# Approximate values from a learned model

ML-r2SCAN meta-GGA run on CoRbCs2H6 (#225) finished: CBM effective mass = 0.95 m0
ML-r2SCAN meta-GGA run on ZnBa2N (#129), neutral vacancy on the N sublattice, N-rich growth conditions finished: formation energy = 1.48 eV
ML-r2SCAN with HSE06 band edges run on LaBO3 (lanthanum borate) (#11), Be replacing B (remark: further charges may be stable) finished: (0/-) charge transition level above the VBM = 1.10 eV
ML-r2SCAN+rVV10 run on NbOBr3 (niobium oxytribromide) (#63), calculated at 300 K finished: κ_lat without phonon-isotope scattering = 4.4 W/(m·K)